MgNbNiIr (F-43m)
functional: ML-r2SCAN
Debye temperature (Θ_D): 366 K

W₅TaGe₄ (P4/m, No. 83)
functional: ML-r2SCAN
Debye temperature (Θ_D): 351 K

LaYAg₂Sn₂ (P3m1, No. 156)
functional: ML-r2SCAN
Debye temperature (Θ_D): 266 K

Li₃CuWO₅ (Ibam, No. 72)
functional: ML-r2SCAN
Debye temperature (Θ_D): 445 K

ZrNi2Mn (Fm-3m)
functional: ML-r2SCAN
Debye temperature (Θ_D): 326 K

Y₅Ti₂NbGa₂Sb₂ (I4̄2m, No. 121)
functional: ML-r2SCAN
Debye temperature (Θ_D): 307 K

SrCaCo₈RhAu₂ (Amm2, No. 38)
functional: ML-r2SCAN
Debye temperature (Θ_D): 292 K

MnAs₂O₄ (Imma, No. 74)
functional: ML-r2SCAN+U
Debye temperature (Θ_D): 315 K

TiGeSe₄ (Cmc2₁, No. 36)
functional: ML-r2SCAN+rVV10
Debye temperature (Θ_D): 243 K

TiSi3Co2 (Fmm2)
functional: ML-r2SCAN
Debye temperature (Θ_D): 610 K

C₄H₈Cl₄O₂Hf (Pbcn, No. 60)
functional: ML-r2SCAN+rVV10
Debye temperature (Θ_D): 227 K

EuNiSi3 (I4mm)
functional: ML-r2SCAN
Debye temperature (Θ_D): 446 K